{"compound": "(2-1-12) trigonal Al1 Ir1 Nb1 O6 surface", "space_group": "P-31c, #163", "method": "ML-DFT (r2SCAN)", "work function [eV]": 5.92}